A fitted model's guesses (not simulated directly).

formula	space group	functional	energy separation of the spin-split conduction bands [meV]
Cs2CdInBiAs4	Cc	ML-r2SCAN + spin-orbit coupling	4.8